Within ML-r²SCAN+rVV10, Ta3Ir3Bi2 (space group #2) is found to have a shear modulus of 37 GPa.

K2Na2BeP2 (space group #166) (temperature: 300) was studied in ML-r2SCAN, where its average lattice thermal conductivity κ_L at 300 K without isotope scattering (Boltzmann transport equation, r2SCAN) equals 2.2 W/m-K.

tetragonal Th2N2Te(102)/trigonal Co2AlSi2(11-20) was studied in ML-r²SCAN+rVV10 (remark: this method failed a lab check), where its work of interfacial separation equals 1.4 J/m2.

SiSb2Se5 (space group P-1) was studied in ML-r²SCAN+rVV10, where its estimated bandgap equals 1.4 eV.

Sc3In on AlGaAs2(110) was studied in ML-r²SCAN with HSE06 band edges (remark: this method failed a lab check), where its E_c − E_F at the interface equals 0.6 eV.

PdHf3Te6 (space group #148) was studied in ML-r2SCAN, where its estimated bandgap equals 0.0 eV.

amorphous Si69F26N5 at 2.162 g/cm³ was studied in ML-r²SCAN+rVV10 (remark: a learned potential made the glass), where its Young's modulus equals 88 GPa.

Within ML-r²SCAN+rVV10, In6Se5 (space group #81) is found to have a conduction-band effective mass of 0.3 m_0.

The (001) face of Y3SbO7 (space group #2) (from the bulk band edges) was studied in ML-r2SCAN, where its ionization potential equals 5.5 eV.

A neutral phosphorus vacancy defect in CaNiP2O7 (space group #14) (P-rich conditions) was studied in ML-r2SCAN, where its ΔE_f equals 11.9 eV.

ordered AgAlTe0.5S1.5 (space group #5) was studied in ML-r²SCAN+rVV10 (remark: without LO-TO splitting), where its highest phonon wavenumber at q = 0 (without LO–TO splitting) equals 440 cm⁻¹.

Y on Ca's site in Ba2CaWO6 (space group I4/m) was studied in ML-r²SCAN with HSE06 band edges (remark: further charges may be stable), where its donor level (0/+) above E_v equals 4.0 eV.

Within ML-r2SCAN, Y2FeAgC (space group #123) is found to have a plasma frequency of 2.8 eV.

Ti2H6SrN4O5 (space group P21/c) was studied in ML-HSE06, where its estimated bandgap equals 3.9 eV.

the Al0.4375In0.5625P/Si0.78125Ge0.125Sn0.09375 heterojunction grown on Ge(110) was studied in ML-HSE06 + spin-orbit coupling (remark: this method failed a lab check), where its conduction band lineup (Si0.78125Ge0.125Sn0.09375 measured from In0.5625Al0.4375P) equals -0.4 eV.

TeMoO6 (space group #31) was studied in ML-r²SCAN+rVV10, where its estimated bandgap equals 2.1 eV.

Within ML-r2SCAN, W5Si3 on Si(100) is found to have an interfacial energy per unit area (γ_int) of 1.5 J/m2.

Zr3MnPd12 (space group #123) was studied in ML-r2SCAN, where its plasma frequency equals 3.2 eV.

Within ML-r2SCAN, CaCdTi2O6 (space group #6) is found to have a heat of formation of -3.0 eV per atom.

Within ML-HSE06 + spin-orbit coupling, the CdTe0.3125S0.6875/Ga0.4375In0.5625As heterojunction grown on ZnS0.375Te0.625(110) (remark: this method failed a lab check) is found to have a valence band lineup (CdS0.6875Te0.3125 measured from In0.5625Ga0.4375As) of -0.5 eV.

Within an ML model of the study of adsorption in HSE06+D4 (starting from r²SCAN's structures), the (101) surface of C8H10N14O4 (space group P-1) is found to have an energy of adsorption of fluorine from D4-corrected HSE06 of 1.1 eV.

Within ML-r²SCAN with HSE06 band edges, Ru on β-Ga2O3(100) (remark: this method failed a lab check) is found to have an E_c − E_F at the interface of 0.6 eV.

Within ML-r²SCAN+rVV10 with HSE06 band edges, an orthorhombic SrRuO3(010)/tetragonal TeO2(101) stack (remark: this method failed a lab check) is found to have an E_c − E_F at the interface of 1.5 eV.

Within ML-r²SCAN+rVV10, tetragonal Sr2TiO4(001)/rhombohedral NaYS2(0001) (remark: this method failed a lab check) is found to have a work of interfacial separation of 0.7 J/m2.